Machine-learning estimates, not calculations

Within ML-r2SCAN+rVV10, HfRu(100)/PrHg(110) is found to have an interfacial work of separation of 3.3 J/m^2. Within ML-r2SCAN+rVV10, cubic GaN(110)/CaF2(110) is found to have an interfacial work of separation of 0.8 J/m^2.